# Output of a DFT surrogate for real and hypothetical materials

Calculations on amorphous germanium-silicon-antimony-selenium (48 at.% Ge, 8 at.% Si, 21 at.% Sb and 23 at.% Se) with ML-r2SCAN+rVV10 (remark: a learned potential made the glass) yield a density of 5.06 g/cm³. Calculations on a-Sn20.51Mg9.52Hf5.86In0.73O63.37 with ML-r2SCAN+rVV10 (remark: a learned potential made the glass) yield a density of 6.48 g/cm³. With ML-r2SCAN+rVV10, we obtain for amorphous hafnium-gallium-germanium alloy (52 at.% Hf, 31 at.% Ga and 17 at.% Ge) (remark: a learned potential made the glass) a density of 11.17 g/cm³. Calculations on amorphous scandium-germanium-selenium (28 at.% Sc, 12 at.% Ge and 60 at.% Se) with ML-r2SCAN+rVV10 (remark: a learned potential made the glass) yield a density of 4.30 g/cm³. With ML-r2SCAN+rVV10, we obtain for a-Hf27.9Al4.9Mg2.1O65.2 (remark: a learned potential made the glass) a density of 8.60 g/cm³. With ML-r2SCAN+rVV10, we obtain for a-Si18.7Al11.6Ge4.9O64.7 (remark: a learned potential made the glass) a density of 2.65 g/cm³. With ML-r2SCAN+rVV10, we obtain for a-In17.3Zn14Sn7.8Al2.1O58.8 (remark: a learned potential made the glass) a density of 6.33 g/cm³. Calculations on amorphous Al56H44 oxide with ML-r2SCAN+rVV10 (remark: a learned potential made the glass) yield a density of 2.94 g/cm³. With ML-r²SCAN, we obtain for amorphous iron-tungsten-tantalum-silicon alloy (29 at.% Fe, 25 at.% W, 23 at.% Ta and 23 at.% Si) (remark: a learned potential made the glass) a density of 12.96 g/cm³. Calculations on amorphous iron-molybdenum-hafnium-boron alloy (81 at.% Fe, 10 at.% Mo, 5 at.% Hf and 4 at.% B) with ML-r²SCAN (remark: a learned potential made the glass) yield a density of 8.49 g/cm³. Calculations on a-Si15.8W11.1Ca4O69 with ML-r2SCAN+rVV10 (remark: a learned potential made the glass) yield a density of 3.85 g/cm³. Calculations on amorphous Sn75In17Hf6Ga2 oxide with ML-r2SCAN+rVV10 (remark: a learned potential made the glass) yield a density of 6.79 g/cm³. Calculations on amorphous Ge25S62Se13 with ML-r2SCAN+rVV10 (remark: a learned potential made the glass) yield a density of 2.78 g/cm³. Calculations on a-Si20Sn16.3O45.9N17.8 with ML-r2SCAN+rVV10 (remark: a learned potential made the glass) yield a density of 4.44 g/cm³. With ML-r2SCAN+rVV10, we obtain for a-Zr27.8Ba8.3O63.9 (remark: a learned potential made the glass) a density of 5.35 g/cm³. With ML-r2SCAN+rVV10, we obtain for a-Bi31.7Si6.9O61.4 (remark: a learned potential made the glass) a density of 7.68 g/cm³.